Wherever a method is named below, the value is a machine-learned estimate of what it would give, not a calculation or measurement. Some random noise has been added.

Result for Ga at a site normally held by Ge at the boundary between Ge(001) and a film of Pd5B2 (relaxed from COD 1525620) (remark: an idealized interface), estimated r²SCAN level, segregation energy (minimum dopant energy over interface sites minus its energy within the semiconductor): -0.83 eV.
The short answer is that the estimated HSE06 binding energy for neutral pair from neutral constituents (positive = bound) for the Au_i–Se_Ge center in zinc-blende SiGe (F-43m, #216, an ordered alloy) is 1.4 eV.
We report the estimated r²SCAN interfacial segregation energy for Se on a host lattice site located at the Ge(110)/Fe (bcc) boundary (remark: an idealized interface) as -2.5 eV.
We consider IrGe on Ge(110) with a single O interstitial at the interface (remark: an idealized interface), for which the estimated r²SCAN energy of segregation (dopant at the optimal interface site minus dopant in the semiconductor) is about -1.3 eV.
As for a vacant site bordered by one Sb in substitutional positions in diamond-cubic germanium (Fd-3m) with one Cr atom in an interstitial position attached, the incremental binding energy (separate cluster and interstitial minus the combined complex, all neutral) with estimated HSE06 comes out at 3.21 eV.
The value we adopt for the estimated r²SCAN minimum segregation energy (interface minus semiconductor interior, at the most favourable site) of the Ga_Si substitutional defect at an interface site in the Ca/Si(111) stack (remark: an idealized interface) is about -0.6 eV.
With the estimated r²SCAN functional, the interface segregation energy (lowest-energy interface site minus semiconductor bulk site) for Zr at an interstitial site in the interfacial region of EuSi2/Si(001) (remark: an idealized interface) works out to -2.5 eV.
Estimated r²SCAN+rVV10 puts the impurity-modified work of separation for the RuAl(110)/IrO2(110) stack with O at a dose of 5.0e14 cm^-2 between the layers (remark: this method has passed no lab check, and failed one on pairs that react) at 2.4 J/m2.
Using estimated HSE06, we find that the binding energy E$_b$ for neutral pair from neutral constituents (positive = bound) for an interstitial zinc atom complexed with an interstitial ruthenium atom (Zn$_{\mathrm{i}}$–Ru$_{\mathrm{i}}$) in cubic diamond (C) is about 4.0 eV.
In the estimated r²SCAN description of an extra Ru atom between lattice sites at the plane of contact between Ni2In3 (relaxed from COD 1538148) and Si(001) (remark: an idealized interface), the best-site segregation energy (interface minus semiconductor interior) is -1.9 eV.
In the estimated HSE06 description of a pair made of interstitial Ag and a Sb dopant on an O site in theta-Al$_{2}$O$_{3}$, the binding energy for neutral pair from neutral constituents (energy cost of separating the pair) is 2.8 eV.
Density functional theory with estimated r²SCAN+rVV10 puts the relaxed work of adhesion for a film of Ce(001) on Ta2C(01-12) with 2.7e14 C atoms per square centimetre at the interface (remark: this method has passed no lab check, and failed one on pairs that react) at about 3.7 J/m2.
The short answer is that the estimated r²SCAN best-site segregation energy (interface minus semiconductor interior) for an interface between PtGe and Si(001) containing the Ta_i defect (remark: an idealized interface) is about -1.8 eV.
Method: estimated r²SCAN; property: minimum segregation energy (interface minus semiconductor interior, at the most favourable site); structure: a single Co interstitial located at the Si(001)/Os boundary (remark: an idealized interface); value: -1.68 eV.
Estimated segregation energy (best interface site versus semiconductor bulk, negative values favour pile-up) for one Cr atom in an interstitial position at the Si(001) face beneath a layer of HfIr3 (remark: an idealized interface) (estimated r²SCAN): -0.8 eV.
Entry for S on Si's site next to interstitial Fe in zinc-blende SiGe (F-43m, an ordered alloy): estimated HSE06 E_bind (neutral defects, isolated defects minus complex) = about 0.9 eV.
Going by estimated r²SCAN, the interfacial work of separation (both surfaces relaxed, impurity retained by the one that binds it more strongly) for NiAl(110) in contact with Sc2O3(110) across an interface containing 1.2e15 F atoms per square centimetre (remark: not checked against measurements) should be 1.3 J/m2.
